K2La4NpO10 (space group Fm-3m, No. 225), antisite K on the Np sublattice; ML-hybrid DFT (HSE06) (remark: further charges may be stable); acceptor level (0/−) above Ev 1.24 eV
silicon monoarsenide (space group C2/m, No. 12), Se at the As position; ML-r2SCAN+rVV10 with HSE06 band edges (remark: further charges may be stable); acceptor level (0/−) above Ev 1.34 eV
Cu2CdSiSeS3 (space group Cm, No. 8), S vacancy; ML-DD-RSH-CAM (remark: further charges may be stable); acceptor level (0/−) above Ev 2.43 eV
LiCuCO3 (space group P21/c, No. 14), F at the O position; ML-r2SCAN with HSE06 band edges (remark: further charges may be stable); acceptor level (0/−) above Ev 1.33 eV
ZnGe3As2P14 (space group I-42d, No. 122), O at the As position; ML-r2SCAN with HSE06 band edges (remark: further charges may be stable); acceptor level (0/−) above Ev 0.86 eV
Sr2CoTaO6 (space group Fm-3m, No. 225), N at the O position; ML-r2SCAN with HSE06 band edges (remark: further charges may be stable); acceptor level (0/−) above Ev 2.03 eV
AgMg2AlTe4 (space group I-42m, No. 121), Li at the Mg position; ML-r2SCAN+rVV10 with HSE06 band edges (remark: further charges may be stable); acceptor level (0/−) above Ev 0.36 eV
NbPO4 (space group C2/c, No. 15), C at the O position; ML-hybrid DFT (HSE06) (remark: further charges may be stable); acceptor level (0/−) above Ev 1.06 eV